Machine-learning estimates, not calculations

compound	symmetry	case	theory	remark	result
HfO2	Pca21	As at a site normally held by Hf with the V_Hf defect as its nearest neighbour	ML-HSE06	shallow levels aren't counted	thermodynamic 0/-1 level above the valence band 1.68 eV
bulk 2H-WS2	-	Ge_W-V_W complex	surrogate HSE06	-	binding energy for E_F pinned at mid-gap 0.3 eV
CuAu-I ordered InGaAs2	P-4m2	Na substituting for Ga paired with Zn substituting for Ga, an ordered alloy	ML-predicted HSE06	-	charge-conserving binding energy for Na_Ga(0) + Zn_Ga(-1) + h⁺ → Na_Ga–Zn_Ga(0) 0.23 eV
silicon	-	Cd_Si substitution beside Ag substituting for Si	surrogate HSE06	-	binding energy (Fermi level at the conduction band's bottom) 0.94 eV